Properties predicted by machine learning for possibly hypothetical materials

1. orthorhombic YSn2 (Cmmm): ML-r²SCAN R(650 nm) 60.2 %
2. triclinic Sr3Ca3Y7Pd3Ru2 (P-1): ML-r²SCAN R(650 nm) 54.6 %